compound & space group & theory & result \\
\hline
Sb2SiTe4 & R3m & ML-r2SCAN+rVV10 & distance to the next conduction band 0.20 eV \\
NiPdTe3 & Pm, #6 & ML-r²SCAN & highest plasma frequency 4.12 eV \\
Rb2GaAlSn4 & P21 & ML-r2SCAN + spin-orbit coupling & r2SCAN gap with the coupling 0.64 eV \\
Sr4Pd3Sn & Pmm2 & ML-r²SCAN & states at Fermi level 0.544 per eV per atom \\